Formula	Symmetry	Case	Method	Remark	Result
cubic LiBr (100)/cubic TiCoSb (100) stack	-	-	ML-r2SCAN+rVV10	this method failed a lab check	ideal work of separation 0.8 J m⁻²
FePt12In3	P4/mmm	-	ML-r2SCAN meta-GGA	-	estimated band-gap energy 0.0 eV
P4/mmm SrNb4O6(001) on R-3m SrZrN2(10-14)	-	-	ML-r2SCAN+rVV10 with HSE06 band edges	this method failed a lab check	Schottky barrier height for electrons -0.2 eV
Lu2Ti2O7(010) slab	Cmc2_1	from the bulk band edges	ML-r2SCAN meta-GGA	-	ionization energy 7.3 eV
GeC2O6	C2	-	ML-r2SCAN, quasi-harmonic to first order	-	r2SCAN-calculated average linear thermal expansivity at room temperature 13 10⁻⁶/K
Sr2Au2Ga3(310) slab	C2/m	-	ML-RPBE	-	energy of sulfur adsorption with the revised Perdew–Burke–Ernzerhof (RPBE) functional -1.7 eV
Cs2LiAlBi2	P-6m2	-	ML-r2SCAN+rVV10	-	E_f -0.5 eV/atom
CuPbHf2O6	Imm2	-	ML-r2SCAN meta-GGA	-	estimated band-gap energy 1.2 eV
La5Se2NS4	C2/m	chlorine replacing sulfur (Cl_S)	ML-r2SCAN with HSE06 band edges	further charges may be stable	ε(+/0) − Ev 2.0 eV
SiGe (100)–Pt2Ge interface	-	-	ML-r2SCAN meta-GGA	-	interface energy E_int -0.2 J m⁻²
Ru2Ta3O10	P2_1/c	-	ML-r2SCAN meta-GGA	-	bulk modulus 249 GPa
monolayer SnO on RuAl(110)	-	-	ML-r2SCAN+rVV10	-	unrelaxed W_sep 2.0 J m⁻²
orthorhombic Co2Si (101) deposited on orthorhombic Si2N2O (110), fit 2	-	-	ML-r2SCAN+rVV10 with HSE06 band edges	this method failed a lab check	Schottky barrier height for electrons 4.1 eV
cubic CoGa (110) deposited on stannite Cu2CdGeTe4 (110)	-	-	ML-r2SCAN+rVV10 with HSE06 band edges	this method failed a lab check	Schottky barrier height for electrons 0.2 eV
largely disordered TlAl on amorphous SiO2	-	-	ML-r2SCAN meta-GGA	a learned potential made the glass; this method failed a lab check	eWF 3.8 eV
amorphous (SiO2)0.487(La2O3)0.187(MgO)0.262(Al2O3)0.062	-	-	ML-r2SCAN meta-GGA	a learned potential made the glass	formation energy -3.2 eV/atom